Estimates from a network trained on simulations for real and hypothetical materials (not calculations).

ML-r²SCAN predicts that Zr2Pd8PtAu13 (I4/mmm, no. 139) has a K of 169 GPa. ML-r²SCAN predicts that Zr2PAs2 (P63/mmc) has a K/G of 2.06. ML-r²SCAN+rVV10 gives the rock salt-structured TiC(110)–Ga(010) interface (remark: this method failed a lab check) a metal–substrate work of adhesion W_a (not exceeding 2σ_metal) of 2.69 J m⁻². ML-r²SCAN+rVV10 predicts that Ba2NBr (R-3m, no. 166) has an energy of the next conduction band above the lowest one of 1.90 eV. ML-r²SCAN gives Sr4CoGa (C2/c, no. 15) a ρλ of 67 ×10⁻¹⁶ Ω m². ML-r²SCAN gives ScFe4B6Rh5 (C2/m, no. 12) a luminous transmittance of a 10 nm thick film of 21.5 %. ML-r²SCAN+rVV10 gives Tl2TiOSe2 (P2_1/c, no. 14) a cohesive energy E_c of 4.30 eV/atom. ML-r²SCAN+U and HSE06 predicts that Bi2ScAlO6 (I4cm, no. 108) has a highest longitudinal-optic (LO) polar mode frequency of 755 cm⁻¹. ML-r²SCAN+U gives Co2Ru2O7 (Pm, no. 6) a vibrational Helmholtz energy A_vib at 50 K of 69.5 meV atom⁻¹. ML-r²SCAN+rVV10 and r²SCAN predicts that Na2CaMgBi2 (Pmc2_1, no. 26) has a m* (hole polaron) of 0.270 m_e. ML-r²SCAN gives HfPtAl (Cmcm, no. 63) an absorptive part ε_2 of the complex permittivity for 633 nm light of 18.7. ML-r²SCAN gives CrSi2Ni6 (Fmmm, no. 69) a current spin polarization of 5 %. ML-r²SCAN+rVV10 gives the Ta-terminated TaN(10−12) (tungsten carbide type)–Fe(110) interface (remark: this method failed a lab check) a metal–substrate work of adhesion W_a (not exceeding 2σ_metal) of 4.20 J m⁻². ML-r²SCAN predicts that Sr3Y3Fe4Si8 (P-3) has a cohesive energy E_c of 4.59 eV/atom. ML-r²SCAN gives InMoN2 (P4_2/mmc, no. 131) a highest magnetic moment on any atom of 0.273 μB. ML-r²SCAN gives Pd2Ba3Pb5 (Immm) a cohesive energy E_c of 3.44 eV/atom.